These calculated values have been blurred a little, so none is exact.

Our approximate hybrid DFT (HSE06) estimate of the migration barrier for 3D percolation for He_i diffusion in corundum Al2O3 (#167, charge state 0) is about 2.56 eV.
Based on approximate hybrid DFT (HSE06), the Em in the (0 0 1) plane for Ag_i diffusion in wurtzite BeO (#186, charge state 0, unpaired electrons: 1) is estimated at about 0.79 eV.
The approximate DFT (r2SCAN) migration barrier for 3D percolation for Cl migration by the interstitial mechanism in LaAlO3 (R-3c, rhombohedral, charge -1) (remark: The lowest form's or the saddle's largest moves, in the smaller cell and then in HSE06, add up to over 0.8 Å, so HSE06's value is less sure) is 1.23 eV.
The approximate hybrid DFT (HSE06) functional places the migration energy barrier along the [0 0 1] direction for W_i diffusion in zircon-type ZrSiO4 (#141, charge state +2, unpaired electrons: 2) (remark: If the spin changes on the way, to 0 unpaired electrons, the barrier in r2SCAN could be as low as 0.99 eV; If the spin changes on the way, to 0 unpaired electrons, the barrier in HSE06 could be as low as 1.05 eV) at 1.2 eV.
The approximate hybrid DFT (HSE06) functional places the Em in the (0 0 1) plane for Zn_i diffusion in hexagonal BN (#194, charge state 0) at 0.51 eV.
Evaluating the migration energy barrier along the [0 0 1] direction for V_Ti-mediated Sn_Ti diffusion in rutile TiO2 (#136, charge state -4) with approximate DFT (r2SCAN) gives about 1.71 eV.
For reference, the approximate hybrid DFT (HSE06) migration energy barrier along the [0 0 1] direction for Mn_i diffusion in zircon-type HfSiO4 (#141, charge state +3, unpaired electrons: 4) is about 0.68 eV.
If approximate DFT (r2SCAN) is used for C_i diffusion in rutile SnO2 (#136, charge state +4), the resulting migration energy barrier along the [0 0 1] direction is about 0.69 eV.
We consider Co_i diffusion in monoclinic ZrO2 (#14, charge state +3, unpaired electrons: 2) (remark: If the spin changes on the way, to 4 unpaired electrons, the barrier in r2SCAN could be as low as 2.93 eV), for which the approximate DFT (r2SCAN) Em in the (1 0 0) plane is about 3.17 eV.
Result for Mo migration by the interstitial mechanism in Ge (Fd-3m, diamond-cubic, charge +1, unpaired electrons: 1) (remark: The search reached its limit of time before it had tried every likely hop, so a lower path is likelier than usual; The program warned of excitonic_instability at the lowest form or on the highest hop, so an electronic state may not be the lowest; If the spin changes on the way, to 3 unpaired electrons, the barrier in r2SCAN could be as low as 0.68 eV; If the spin changes on the way, to 5 unpaired electrons, the barrier in r2SCAN in the smaller cell could be as low as 0.83 eV), approximate hybrid DFT (HSE06) level, migration barrier for 3D percolation: 0.99 eV.
Our approximate hybrid DFT (HSE06) estimate of the migration barrier for 3D percolation for Al_i diffusion in zinc-blende ZnS (#216, charge state +1) is 0.75 eV.
In approximate hybrid DFT (HSE06), the migration energy barrier along the [0 0 1] direction associated with Ar_i diffusion in rutile GeO2 (#136, charge state 0) is 0.12 eV.
In approximate hybrid DFT (HSE06), the Em in the (0 0 1) plane associated with S_i diffusion in rhombohedral YOF (#166, charge state +2) (remark: In r2SCAN a form with the displaced host atom further from the guest, or the host further rearranged, lies up to 0.6 eV below the lowest compact form; In r2SCAN the search met a form with two or more host atoms on other elements' sites, 2.3 eV under the path's top) is 1.6 eV.
For Co_i diffusion in zircon-type ZrSiO4 (#141, charge state +3) (remark: At the highest saddle the closed shell isn't the lowest electronic state; If the spin changes on the way, to 4 unpaired electrons, the barrier in r2SCAN could be as low as 1.07 eV; If the spin changes on the way, to 4 unpaired electrons, the barrier in HSE06 could be as low as 0.86 eV; If the spin changes on the way, to 2 unpaired electrons, the barrier in r2SCAN in the smaller cell could be as low as 1.23 eV), the migration energy barrier along the [0 0 1] direction at the approximate hybrid DFT (HSE06) level of theory is 2.2 eV.
[approximate DFT (r2SCAN)] The migration barrier for 3D percolation for As migration by the interstitial mechanism in ZnSe (F-43m, zinc-blende, charge +1) is about 0.7 eV.
The Em in the (0 0 1) plane that approximate DFT (r2SCAN) assigns to H_i diffusion in bulk 2H-WSe2 (#194, charge state +1) is 1.3 eV.
